Task: estimate the ML-DFT-HSE06 result for ordered GaAs0.25P0.75 [Amm2, No. 38].
Answer: static relative permittivity 11.2

Q: What does ML-DFT-r2SCAN give for Rb2Pd3S4 [Fddd, No. 70]?
A: The static relative permittivity is 10.0.

Task: estimate the ML-DFT-r2SCAN result for SrCaTi2O6 [Amm2].
Answer: static relative permittivity 39.2

Task: estimate the ML-DFT-HSE06 result for AcNbO4 [C2/c, No. 15].
Answer: static relative permittivity 19.8

Task: estimate the ML-r²SCAN+U result for K3Li2Cu3Ti4O12 [C2/m].
Answer: static relative permittivity 20.5

Q: What does ML-DFT-r2SCAN give for BaNa3Lu6B4O6F23 [P6_3/mmc, No. 194]?
A: The static relative permittivity is 8.3.

Q: What does ML-r²SCAN+U and HSE06 give for CaMg30TiO32 [P4/mmm, No. 123]?
A: The static relative permittivity is 9.9.

Q: What does ML-r²SCAN and r²SCAN+rVV10 give for KSrTe2PSe8 [P-1, No. 2]?
A: The static relative permittivity is 13.3.

Task: estimate the ML-DFT-r2SCAN result for NaI [P63/mmc].
Answer: static relative permittivity 5.97

Q: What does ML-r²SCAN+U and HSE06 give for NaCeP2O7 [Pnma]?
A: The static relative permittivity is 8.7.

Task: estimate the ML-r²SCAN and r²SCAN+rVV10 result for BaAgBiTe3 [C2/c, No. 15].
Answer: static relative permittivity 37.9

Task: estimate the ML-r²SCAN+U and HSE06 result for MgCu3Ir4F24 [Pbcn, No. 60].
Answer: static relative permittivity 5.45

Task: estimate the ML-r²SCAN+U, with HSE06's ε∞ result for Sr23Ni24TiO72 [P1].
Answer: static relative permittivity 14.1

Q: What does ML-r²SCANh give for Sr7(CN2)3F8 [I4/mmm, No. 139]?
A: The static relative permittivity is 8.3.

Task: estimate the ML-r²SCAN+U and HSE06 result for Ca3PbMgO6 [R-3c, No. 167].
Answer: static relative permittivity 16.7

Task: estimate the ML-r²SCAN+rVV10, with HSE06's ε∞ result for CrO(MoO4) [P4/n].
Answer: static relative permittivity 9.4

Q: What does ML-r²SCAN+D4 give for CAsO3 [P21/c]?
A: The static relative permittivity is 6.8.

Q: What does ML-DFT-HSE06 give for KBF4 [Pnma, No. 62]?
A: The static relative permittivity is 5.26.

Q: What does ML-r²SCAN+U and HSE06 give for BaSr3Si2Ge2O12 [P-1, No. 2]?
A: The static relative permittivity is 9.5.

Q: What does ML-r²SCANh give for K2SeS4 [P4_12_12, No. 92]?
A: The static relative permittivity is 6.8.

Q: What does ML-DFT-r2SCAN give for C4H4O3N2 [P212121]?
A: The static relative permittivity is 4.10.

Q: What does ML-DFT-r2SCAN give for SrZn2BeO4 [I-42m]?
A: The static relative permittivity is 11.2.

Task: estimate the ML-PBEsol+U result for NaScSnO4 [Pmc21].
Answer: static relative permittivity 14.4

Q: What does ML-r²SCAN and HSE06 give for Na6CuSi2O8 [P-1, No. 2]?
A: The static relative permittivity is 6.27.